| Compound | Space group | Functional | Electronic DOS g(E_F) [per eV per atom] |
|---|---|---|---|
| Ba3 C4 K1 O12 | No. 155 | ML-r²SCAN | 0.582 |
| TaNi6Ga | Cmmm | ML-r²SCAN | 0.235 |
| Mg2Pd5As | Pbam | ML-GGA-PBEsol | 0.437 |
| Cu1 Y5 | No. 123 | ML-r²SCAN | 0.92 |